Rough figures, taken from calculations and perturbed at random

Within approximate r2SCAN, mobile interstitial C in the 0 charge state in silicon is found to have an activation energy for migration (in all three dimensions) of 0.91 eV.

Within approximate HSE06, a vacancy of Al next to a vacancy of O in α-Al2O3 (remark: v_Al can rearrange into a lower defect) is found to have a binding energy (positive if they attract) (Fermi level at mid-gap) of 3.03 eV.

Y on Hf's site next to Y on Hf's site in polar orthorhombic HfO2 was studied in approximate HSE06, where its transition level above valence band (0/-2) equals 1.32 eV.

Within approximate HSE06, a H interstitial next to an extra, interstitial H atom in 3C-SiC is found to have a pair binding energy for a Fermi level at the valence band's top of -0.18 eV.

The nearest-neighbour configuration of the S_O substitutional defect and one Sn atom in place of a host Si atom in α-quartz SiO2 was studied in approximate HSE06, where its transition level above valence band (+1/0) equals 1.09 eV.

Within approximate HSE06, a complex of Mg substituting for Al and N substituting for O in rhombohedral LaAlO3 (space group R-3c) is found to have a reaction energy gain for Mg_Al(-1) + N_O(0) → Mg_Al–N_O(-1) of -0.03 eV.

Mg on the Zn sublattice next to the S_O substitutional defect in B4 ZnO was studied in approximate HSE06 (remark: the host may rearrange around S_O(+2)), where its binding energy (Fermi level at the valence band's top) equals -0.21 eV.

A complex of the Ti_Hf substitutional defect and the Sc-on-Hf substitution at nearest-neighbour separation in Hf0.5Zr0.5O2 in hafnia's polar orthorhombic form, with Hf and Zr in alternate (001) planes was studied in approximate HSE06 (remark: the host may rearrange around Sc_Hf–Ti_Hf(+1); the host may rearrange around Sc_Hf–Ti_Hf(+2)), where its thermodynamic charge transition level (+2/+1) from the valence band equals 0.22 eV.

Within approximate HSE06, Ca on Al's site next to interstitial H in 2H-AlN is found to have a binding energy (positive if they attract) (Fermi level at the valence band's top) of 0.83 eV.

The Hf interstitial in charge state +2 in orthorhombic Si2N2O (unpaired electrons: 2) was studied in approximate r2SCAN, where its diffusion barrier (along [0 0 1]) equals 0.84 eV.

The first-neighbour pair formed by C at a site normally held by Ga and a single C atom replacing N in wurtzite GaN was studied in approximate HSE06 (remark: the host may rearrange around C_Ga–C_N(+4); C_Ga–C_N(+4) may not be converged; the host may rearrange around C_Ga–C_N(+3)), where its position of the +4/+3 level above the VBM equals 1.03 eV.

Within approximate HSE06, substitutional Ta on the Zr sublattice next to a missing Zr atom in monoclinic ZrO2 (remark: the host may rearrange around Ta_Zr–v_Zr(+1); the host may rearrange around v_Zr(0); v_Zr can rearrange into a lower defect) is found to have a complex binding energy for total charge +1 of 0.5 eV.

N on O's site next to a vacancy of O in MgO (space group Fm-3m) was studied in approximate HSE06, where its binding energy for N_O(-1) + v_O(0) → N_O–v_O(-1) equals -0.44 eV.

Li on Zn's site next to interstitial F in crystalline InGaZnO4, with Ga and Zn ordered in rows was studied in approximate HSE06 (remark: Li_Zn–F_i can rearrange into a lower defect), where its location of ε(-1/-2) above the valence band edge equals 1.54 eV.

F on O's site next to N on O's site in rutile GeO2 was studied in approximate HSE06, where its binding energy at E_F = the conduction band's bottom equals 0.66 eV.

Within approximate HSE06, the Li_Ga-Li_i pair in beta-Ga2O3 (space group C2/m) is found to have a 0/-1 level, VBM-referenced of 0.52 eV.